Estimates for ideal, clean interfaces

the MoC(10-10) (P-6m2)/RbN3(001) (I4/mcm) interface was studied in ML-predicted r2SCAN+rVV10 (remark: this method failed a lab check: work of separation), where its work of separation equals 1.27 J/m².
the AuSn(0001) (P63/mmc)/V(110) (Im-3m) interface was studied in ML-predicted r2SCAN+rVV10, where its work of separation equals 3.29 J/m².
the Ba2PbO4(110) (I4/mmm)/BaAu2P4(001) (Fddd) interface was studied in ML-predicted r2SCAN+rVV10, where its work of separation equals 1.48 J/m².
Within ML-predicted r2SCAN+rVV10, Pmc21 ScAlN2(110) [wurtzite (10-10)] on P-4m2 InGaP2(100) [zincblende (110)] is found to have a work of separation of 1.04 J/m².
Within ML-predicted r2SCAN+rVV10, the ScS(100) (Fm-3m)/CsPbCl3(100) (Pm-3m) interface (remark: this method failed a lab check: work of separation) is found to have a work of separation of 0.57 J/m².
Within ML-predicted r2SCAN+rVV10, the PrH2(110) (Fm-3m)/PtSn(10-11) (P63/mmc) interface is found to have a work of separation of 2.28 J/m².
Within ML-predicted r2SCAN+rVV10, P4/mbm Mo3B2(110) on F-43m AlP(110) (remark: this method failed a lab check: work of separation) is found to have a work of separation of 3.08 J/m².
Within ML-predicted r2SCAN+rVV10, the NaBr(110) (Fm-3m)/AgI(110) (F-43m) interface is found to have a work of separation of 0.23 J/m².
I-42d CuInSe2(110) on P4/nmm BiOI(001) was studied in ML-predicted r2SCAN+rVV10, where its work of separation equals 0.23 J/m².
the HfB12(100) (Fm-3m)/MoP(10-10) (P-6m2) interface was studied in ML-predicted r2SCAN+rVV10, where its work of separation equals 2.8 J/m².
the GeTe(11-20) (R3m)/BeO(10-10) (P63mc) interface was studied in ML-predicted r2SCAN+rVV10, where its work of separation equals 0.42 J/m².
the IrO2(101) (P42/mnm)/Pt(100) (Fm-3m) interface was studied in ML-predicted r2SCAN+rVV10, where its work of separation equals 2.74 J/m².
Within ML-predicted r2SCAN+rVV10, Fdd2 Au2O3(110) on Pm-3m SrTiO3(110) is found to have a work of separation of 1.99 J/m².
Within ML-predicted r2SCAN+rVV10, the TaRu(101) (P4/mmm)/RuAl2(111) (Fddd) interface (remark: this method failed a lab check: work of separation) is found to have a work of separation of 3.44 J/m².
Within ML-predicted r2SCAN+rVV10, the SiTe2(01-11) (P-3m1)/Ce2N2Se(01-11) (P-3m1) interface (remark: this method failed a lab check: work of separation) is found to have a work of separation of 1.16 J/m².
Within ML-predicted r2SCAN+rVV10, P63/mmc Er(0001) on R-3m RbLuS2(0001) (remark: this method failed a lab check: work of separation) is found to have a work of separation of 0.27 J/m².
Within ML-predicted r2SCAN+rVV10, the Ag3Sn(100) (Pmmn)/Tm(0001) (P63/mmc) interface is found to have a work of separation of 2.71 J/m².
the ZrO2(001) (tetragonal zirconia structure)/Be(0001) interface was studied in ML-predicted r2SCAN+rVV10 (remark: this method failed a lab check: a work of adhesion's change between two substrates), where its work of separation equals 1.02 J/m².
Within ML-predicted r2SCAN+rVV10, Mo(110) on Mo2N(100) (anti-anatase structure) (remark: this method has passed no lab check, and failed one on pairs that react) is found to have a work of separation of 4.44 J/m².
the LaSe(100) (Fm-3m)/BaBiO3(111) (C2/m) interface was studied in ML-predicted r2SCAN+rVV10 (remark: this method failed a lab check: work of separation), where its work of separation equals 3.25 J/m².
the YH2(111) (Fm-3m)/VP(10-10) (P63/mmc) interface was studied in ML-predicted r2SCAN+rVV10, where its work of separation equals 1.79 J/m².
Within ML-predicted r2SCAN+rVV10, the NbRu(101) (P4/mmm)/Co2AlSi2(11-20) (P-3m1) interface is found to have a work of separation of 4.16 J/m².
Within ML-predicted r2SCAN+rVV10, the Mg2SiO4(101) (Pnma)/CuScO2(11-20) (P63/mmc) interface is found to have a work of separation of 2.13 J/m².
Within ML-predicted r2SCAN+rVV10, the Ta2Ni(110) (I4/mcm)/Li2Se(111) (Fm-3m) interface (remark: this method failed a lab check: work of separation) is found to have a work of separation of 1.43 J/m².
Within ML-predicted r2SCAN+rVV10, the Nb2C(01−12) (anti-CdI2 structure)/Mo(110) interface (remark: this method has passed no lab check, and failed one on pairs that react) is found to have a work of separation of 3.99 J/m².
Within ML-predicted r2SCAN+rVV10, the ScF3(110) (Pm-3m)/Si3Ge(112) (P-4m2) [diamond structure (110)] interface is found to have a work of separation of 1.27 J/m².
Within ML-predicted r2SCAN+rVV10, the Ba4Sb2O(001) (I4/mmm)/LaBO3(101) (Pnma) interface is found to have a work of separation of 1.18 J/m².
Within ML-predicted r2SCAN+rVV10, the N-terminated TaN(10−12) (tungsten carbide structure)/Ti(0001) interface (remark: this method has passed no lab check, and failed one on pairs that react) is found to have a work of separation of 4.83 J/m².
Within ML-predicted r2SCAN+rVV10, the AuSn(0001) (P63/mmc)/TbHg(111) (Pm-3m) interface is found to have a work of separation of 2.89 J/m².
the YMg(100) (Pm-3m)/Nb5N6(0001) (P63/mcm) interface was studied in ML-predicted r2SCAN+rVV10, where its work of separation equals 2.85 J/m².
Within ML-predicted r2SCAN+rVV10, the TbTe(100) (Fm-3m)/YSi(001) (Cmcm) interface is found to have a work of separation of 1 J/m².
Within ML-predicted r2SCAN+rVV10, the Li2O(110) (antifluorite structure)/CoAl(110) interface (remark: this method failed a lab check: a work of adhesion's change between two substrates) is found to have a work of separation of 1.3 J/m².